Machine-learning estimates (not simulated directly)

Calculations on a (110)-oriented surface of Tl2BiP2S7 (space group C2/c, monoclinic) with ML-r2SCAN+rVV10 yield an ionization energy of 5.90 eV.